Machine-learning estimates, not calculations

molybdenum phosphide (101̄0) grown on MgAu(111) by ML-estimated r2SCAN+rVV10 -> ideal work of separation 1.84 J/m^2